Within ML-r2SCAN, Ga4Sb7Y3 in C2/m is found to have an intraband plasma frequency of 2.1 eV.

Within ML-r2SCAN+rVV10 with HSE06 band edges, a cubic SrS(100)/cubic GaAs(100) stack is found to have a valence band lineup (film measured from the substrate) of -2.0 eV.

The (111) surface plane of Ge7InSc16Te32 in P-43m was studied in ML-r2SCAN, where its surface energy per unit area equals 0.3 J m⁻².

Within an ML model of the study of adsorption in HSE06+D4 (starting from r2SCAN's structures), the (100) surface plane of Ba2O8Si3 in P2_1 is found to have a hydrogen adsorption energy E_ads at the HSE06-D4 level of 1.1 eV.